Estimates for ideal, clean interfaces

ML-predicted r²SCAN+rVV10 gives the TiAl(110)/V₂B₃(010) interface a work of separation W_sep of 4.43 J m⁻².
ML-predicted r²SCAN+rVV10 gives Fm-3m ThSe(100) on P4/mmm TiAl(001) a work of separation W_sep of 2.29 J m⁻².
ML-predicted r²SCAN+rVV10 predicts that Pm-3m MgAg(110) on P21/m V2O5(001) (remark: this method failed a lab check: work of separation) has a work of separation W_sep of 2.12 J m⁻².
ML-predicted r²SCAN+rVV10 gives Cmcm LaRh(001) on Pm-3m Ti3InN(100) a work of separation W_sep of 2.61 J m⁻².
ML-predicted r²SCAN+rVV10 gives the Nb₂Se₃(101̄)/SrTl(110) interface a work of separation W_sep of 1.13 J m⁻².
ML-predicted r²SCAN+rVV10 predicts that the Ni(110)/ThNi₂(101̄0) interface has a work of separation W_sep of 4.25 J m⁻².
ML-predicted r²SCAN+rVV10 gives the RuAl(110)/Mo₃B₂(100) interface a work of separation W_sep of 4.72 J m⁻².
ML-predicted r²SCAN+rVV10 predicts that Pt(001) on KTaO3(110) (cubic perovskite structure) (remark: this method failed a lab check: a work of adhesion's change between two substrates) has a work of separation W_sep of 1.07 J m⁻².
ML-predicted r²SCAN+rVV10 predicts that Fm-3m HfB12(111) on P4/nmm CaHCl(001) (remark: this method failed a lab check: work of separation) has a work of separation W_sep of 0.31 J m⁻².
ML-predicted r²SCAN+rVV10 predicts that the LaBr₃(101̄0)/InF₃(011̄2) interface has a work of separation W_sep of 0.51 J m⁻².
ML-predicted r²SCAN+rVV10 predicts that the TiB(101)/ScAlN₂(100) [wurtzite (11-20)] interface (remark: this method failed a lab check: work of separation) has a work of separation W_sep of 3.02 J m⁻².
ML-predicted r²SCAN+rVV10 gives I-4 Ni3P(110) on Im-3m Ta(110) a work of separation W_sep of 4.23 J m⁻².
ML-predicted r²SCAN+rVV10 gives the NbAs(001)/Na₃Sb(0001) interface (remark: this method failed a lab check: work of separation) a work of separation W_sep of 1.17 J m⁻².
ML-predicted r²SCAN+rVV10 gives a Ru(0001)/Si-terminated W5Si3-type Mo₅Si₃(110) stack (remark: this method has passed no lab check, and failed one on pairs that react) a work of separation W_sep of 4.43 J m⁻².
ML-predicted r²SCAN+rVV10 predicts that the Ca₃PN(110)/LaBr₃(112̄0) interface has a work of separation W_sep of 0.61 J m⁻².
ML-predicted r²SCAN+rVV10 predicts that the Ta₂Si(112)/Ni₃B(010) interface has a work of separation W_sep of 5.74 J m⁻².
ML-predicted r²SCAN+rVV10 gives the MgB₂(0001)/LaPd₃(111) interface a work of separation W_sep of 3.13 J m⁻².
ML-predicted r²SCAN+rVV10 gives Pm-3m LaSn3(100) on P63mc Ru7B3(10-10) a work of separation W_sep of 3.17 J m⁻².
ML-predicted r²SCAN+rVV10 gives the SiC₂N₄(100)/rhombohedral MoS₂(0001) interface a work of separation W_sep of 0.25 J m⁻².
ML-predicted r²SCAN+rVV10 gives Pm-3m TlCl(110) on P-3m1 ZrSe2(0001) a work of separation W_sep of 0.3 J m⁻².
ML-predicted r²SCAN+rVV10 gives the ThS₂(100)/SrF₂(110) interface a work of separation W_sep of 0.28 J m⁻².
ML-predicted r²SCAN+rVV10 gives Y(0001) on MgSiN2(100) (β-NaFeO2 structure) (remark: this method failed its lab check) a work of separation W_sep of 2.47 J m⁻².
ML-predicted r²SCAN+rVV10 gives the TiSi₂(010) (Fddd)/B₁₃C₂(0001) interface a work of separation W_sep of 3.47 J m⁻².
ML-predicted r²SCAN+rVV10 predicts that a Ca(001)/N-terminated TaN(101̄2) (tungsten carbide type) stack (remark: this method has passed no lab check, and failed one on pairs that react) has a work of separation W_sep of 2.78 J m⁻².
ML-predicted r²SCAN+rVV10 gives the Gd₂BiO₂(001)/TaMoN(001) interface a work of separation W_sep of 2.28 J m⁻².
ML-predicted r²SCAN+rVV10 predicts that R-3m AgScO2(0001) on I41/a SrMoO4(001) has a work of separation W_sep of 0.66 J m⁻².
ML-predicted r²SCAN+rVV10 gives the CoGe₂(110)/AgAlS₂(101) interface (remark: this method failed a lab check: work of separation) a work of separation W_sep of 1.51 J m⁻².
ML-predicted r²SCAN+rVV10 predicts that the CoPt(001)/ZnO(0001)B interface (remark: this method failed a lab check: work of separation) has a work of separation W_sep of 2.5 J m⁻².
ML-predicted r²SCAN+rVV10 gives R-3c LaAlO3(11-20) on Pnma LaCrO3(001) a work of separation W_sep of 3.59 J m⁻².
ML-predicted r²SCAN+rVV10 predicts that P42/mnm SnO2(101) on P-3m1 CaMg2Sb2(10-11) has a work of separation W_sep of 1.41 J m⁻².
ML-predicted r²SCAN+rVV10 gives the PbBr₂(100)/InSe(0001) (P6₃/mmc) interface a work of separation W_sep of 0.14 J m⁻².
ML-predicted r²SCAN+rVV10 predicts that Fm-3m LaBi(100) on Fm-3m Yb(100) has a work of separation W_sep of 1.37 J m⁻².